rubidium gold fluoride RbAu₂F₆ (C2/m), at 300 kelvin; ML-DFT (r2SCAN); monoisotopic lattice thermal conductivity: 0.9 W m⁻¹ K⁻¹
BiCdZnO2(PO4) (Pnma), at 300 K; ML-DFT (r2SCAN); monoisotopic lattice thermal conductivity: 1.7 W m⁻¹ K⁻¹